Task: estimate the ML-HSE06+D3 result for CuYS2 in I-42d.
Answer: high-frequency dielectric constant 5.96

Task: estimate the ML-r2SCAN meta-GGA result for CuAs3H6BrO11 in Pbca.
Answer: optical dielectric constant calculated with r2SCAN 2.93

Q: What does ML-HSE06 hybrid DFT give for Sr3(PO4)2 in C2/c?
A: The high-frequency dielectric constant is 2.69.

Task: estimate the ML-HSE06 hybrid DFT result for Sr3Al2Ru3C6Cl6O12 in C2/c.
Answer: high-frequency dielectric constant 3.08

Task: estimate the ML-r2SCAN+U and HSE06 result for MnSc2VO6 in P1.
Answer: high-frequency dielectric constant 4.82

Task: estimate the ML-r2SCAN meta-GGA result for Zn2Ag2TeSe3S3 in P2_1/c.
Answer: high-frequency dielectric constant 8.5

Q: What does ML-r2SCAN and r2SCAN+rVV10 give for Ag2HgGeSe2S2 in C2?
A: The high-frequency dielectric constant is 8.8.

Task: estimate the ML-r2SCAN meta-GGA result for BaZnGeSe4 in Ama2.
Answer: high-frequency dielectric constant 5.62

Q: What does ML-r2SCAN and r2SCAN+rVV10 give for CaYCuSe3 in P-6c2?
A: The high-frequency dielectric constant is 6.95.

Task: estimate the ML-HSE06 hybrid DFT result for Rb2Sr3Mn6Zn5As10 in Pmc2_1.
Answer: high-frequency dielectric constant 9.2

Task: estimate the ML-r2SCAN meta-GGA result for Ra2SrO2(O2) in P4/nmm.
Answer: high-frequency dielectric constant 3.79

Task: estimate the ML-r2SCAN meta-GGA result for CsRb2Dy3Te6 in R-3m.
Answer: optical dielectric constant calculated with r2SCAN 5.87

Q: What does ML-HSE06 hybrid DFT give for LaBS3 in Pna2_1?
A: The high-frequency dielectric constant is 5.60.

Q: What does ML-r2SCAN and r2SCAN+rVV10 give for Ba3In2P4 in Pnnm?
A: The high-frequency dielectric constant is 8.7.

Task: estimate the ML-HSE06 hybrid DFT result for Ca41AlGe7P19 in R-3m.
Answer: high-frequency dielectric constant 8.6

Q: What does ML-r2SCAN meta-GGA give for CuIn3P2Te2 in P-4m2?
A: The optical dielectric constant calculated with r2SCAN is 11.5.

Task: estimate the ML-r2SCAN meta-GGA result for sodium fluoride (NaF) in Fm-3m.
Answer: optical dielectric constant calculated with r2SCAN 1.88

Q: What does ML-r2SCAN meta-GGA give for RbLuCd2F8 in Pm-3n?
A: The high-frequency dielectric constant is 2.34.

Task: estimate the ML-r2SCAN meta-GGA result for KTl3Mn2Sn2Te8 in P222.
Answer: optical dielectric constant calculated with r2SCAN 11.0

Task: estimate the ML-r2SCAN and r2SCAN+rVV10 result for Sb2Te2S in R3m.
Answer: high-frequency dielectric constant 27.2

Task: estimate the ML-r2SCAN meta-GGA result for BONH2 in P2_12_12_1.
Answer: high-frequency dielectric constant 2.85

Q: What does ML-HSE06 hybrid DFT give for Bi2MgTiTe6 in R3?
A: The high-frequency dielectric constant is 17.6.

Task: estimate the ML-HSE06 hybrid DFT result for Ca3YCo4O16 in Cm.
Answer: high-frequency dielectric constant 5.48

Task: estimate the ML-HSE06, on the structure from r2SCAN+rVV10 result for K2Mg2O3 in P2_1/c.
Answer: high-frequency dielectric constant (HSE06) 2.77